Surrogate-model predictions

* cubic Rh2P(110) on orthorhombic LaGaO3(001): surrogate r2SCAN+rVV10 (remark: this method failed a lab check: work of separation) work of separation W_sep 1.36 J/m²
* Pt(111)/CaTiO3(100) (orthorhombic perovskite structure) interface: surrogate r2SCAN+rVV10 (remark: this method failed a lab check: a work of adhesion's change between two substrates) work of separation W_sep 1.11 J/m²
* Ru(0001)/SiO2(110) (rutile structure) interface: surrogate r2SCAN+rVV10 (remark: this method failed a lab check: a work of adhesion's change between two substrates) work of separation W_sep 1.18 J/m²
* P-3m1 La2O3(0001) on Fm-3m K2PdCl6(110): surrogate r2SCAN+rVV10 work of separation W_sep 0.58 J/m²
* orthorhombic TaB(010) on tetragonal InGaSb2(100) [zincblende (110)]: surrogate r2SCAN+rVV10 (remark: this method failed a lab check: work of separation) work of separation W_sep 3.04 J/m²
* I4/mmm Y2BiO2(103) on I4/mmm CaO2(001): surrogate r2SCAN+rVV10 (remark: this method failed a lab check: work of separation) work of separation W_sep 1.58 J/m²
* tetragonal Ba2ZrS4(001) on orthorhombic ZnO2H2(001): surrogate r2SCAN+rVV10 work of separation W_sep 1.28 J/m²
* hexagonal Dy(0001) on orthorhombic PtGe2(101): surrogate r2SCAN+rVV10 work of separation W_sep 3.22 J/m²